Machine-learning estimates, not calculations

With estimated r2SCAN+rVV10, we obtain for an Im-3m Na (111)/P-6m2 NbN (10-11) stack a work of separation W_sep of 1.2 J/m².

With estimated r2SCAN+rVV10, we obtain for Si2N2O (110) covered by Pd (001) (remark: this method failed its lab check) a work of separation W_sep of 2 J/m².

With estimated r2SCAN+rVV10, we obtain for a Pm-3m TiRe (100)/P-3m1 CaMg2As2 (0001) stack (remark: this method failed a lab check: work of separation) a work of separation W_sep of 2 J/m².

Calculations on a Pm-3m ScPt3 (111)/Fm-3m DyH2 (111) stack with estimated r2SCAN+rVV10 yield a work of separation W_sep of 2.9 J/m².

With estimated r2SCAN+rVV10, we obtain for an I4/mcm CuAl2 (211)/Pm-3m Sc3InN (110) stack a work of separation W_sep of 2.3 J/m².

With estimated r2SCAN+rVV10, we obtain for a P4/mmm PdHg (110)/Fm-3m PbF2 (111) stack (remark: this method failed a lab check: work of separation) a work of separation W_sep of 0.4 J/m².

With estimated r2SCAN+rVV10, we obtain for a P-6m2 MoC (10-10)/P63/mmc SrCuAs (10-12) stack (remark: this method failed a lab check: work of separation) a work of separation W_sep of 2.3 J/m².

Calculations on BaWO4 (101) covered by Sc (0001) with estimated r2SCAN+rVV10 (remark: this method failed a lab check: a work of adhesion's change between two substrates) yield a work of separation W_sep of 1 J/m².

Calculations on a Pm-3m TiRu (110)/Pmn21 WTe2 (001) stack with estimated r2SCAN+rVV10 yield a work of separation W_sep of 1.8 J/m².

Calculations on a Pm-3m SrMg (110)/Pnma PtGe (011) stack with estimated r2SCAN+rVV10 yield a work of separation W_sep of 2.2 J/m².

Calculations on Na2O (110) covered by TiN (001) with estimated r2SCAN+rVV10 (remark: this method failed a lab check: a work of adhesion's change between two substrates) yield a work of separation W_sep of 1.1 J/m².

Calculations on a Fm-3m CaO (100)/Fm-3m SrS (100) stack with estimated r2SCAN+rVV10 yield a work of separation W_sep of 0.5 J/m².

With estimated r2SCAN+rVV10, we obtain for an I4/mmm Mn2Au (110)/Fm-3m CdO (100) stack (remark: this method failed a lab check: work of separation) a work of separation W_sep of 1.6 J/m².

With estimated r2SCAN+rVV10, we obtain for a Pm-3m BaSnO3 (110)/P63/mmc YSF (10-10) stack a work of separation W_sep of 1.4 J/m².

With estimated r2SCAN+rVV10, we obtain for a P63/mmc Tc (0001)/P63/mmc V2GaC (0001) stack a work of separation W_sep of 5.7 J/m².

Calculations on a Pm-3m RuAl (100)/P63/mmc PtSn (10-11) stack with estimated r2SCAN+rVV10 yield a work of separation W_sep of 4.5 J/m².